These calculated values have been blurred a little, so none is exact.

Property: Φ$_{Bn}$ shift; system: the S-for-Si substitution in layer 1 of a-Ti$_{0.50}$Si$_{0.50}$/Si interface sample 11 (site 3, NN: 6 Ti + 2 Si); approximate HSE06+SOC value: -0.03 eV.
Modelling As on N's site next to a vacancy of N in wurtzite GaN (P63mc) with approximate hybrid DFT (HSE06), one finds that the E(1-/0) - E$_{VBM}$ is 2.65 eV.
The predicted W$_{sep}$ for Cmcm YGe3(001) on P21/m MoTe2(001), using approximate r²SCAN+rVV10, is 0.8 J/m^2.
For Al on Zn's site next to F on O's site in InGaZnO4 (P2/m, an ordered alloy), the E$_{rel}$ (lowest found at r = 4.95 Å, q = +2, zero at the nearest pair) expected from approximate DFT (r2SCAN) is -0.2 eV.
Approximate hybrid DFT (HSE06) puts the pair binding energy (neutral defects, energy cost of separating the pair) for a Si-on-Hf antisite paired with a Si-on-Hf antisite in zircon-type HfO$_4$Si at about 1.5 eV.
[approximate hybrid DFT (HSE06)] The E$_{CBM}$ - E(0/1+) for O-site Cl paired with a missing O atom in baddeleyite (O$_2$Zr) is 0.96 eV.
Using approximate r²SCAN+rVV10 with HSE06 band edges, we find that the VBO (WSTe relative to InSe) for an InSe/WSTe van der Waals heterostructure (remark: this method failed a lab check: barrier for holes) is about 1.56 eV.
Within approximate DFT (r2SCAN), the segregation energy from bulk In$_{0.5}$Ga$_{0.5}$P for interfacial N occupying As or P lattice sites in the In$_{0.5}$Ga$_{0.5}$P/GaAs(001) heterostructure (1.56 × 10¹⁴ atoms per square centimeter) comes to -0.08 eV.
Note that the approximate DFT (r2SCAN) peak energy of the highest guest-atom jump for the Al–vacancy pair moving on the B sublattice in zinc-blende AsB (F$\bar{4}$3m, -3 charge state) (remark: The r2SCAN search in 216 sites also met a path whose top is at only about 3.4 eV) is about 1.36 eV.
In approximate DFT (r2SCAN), the E$_b$ (solute–vacancy, positive = attractive) associated with the Co–vacancy pair moving on the Ni sublattice in fcc Ni (Fm$\bar{3}$m) is 0.0 eV.
At the approximate r²SCAN with HSE06 band edges level, the p-SBH for Ti$_5$Si$_3$/Si(100), with segregated Pd (remark: this method failed its lab check) is 0.4 eV.
The E(0/1+) - E$_{VBM}$ obtained with approximate PBE0 for Si-site C paired with a F interstitial in quartz (O$_2$Si) (P3$_2$21) (remark: C_Si–F_i(+1) can rearrange into a lower defect; C_Si–F_i(0) can rearrange into a lower defect; C_Si–F_i can rearrange into a lower defect) is about 2.6 eV.
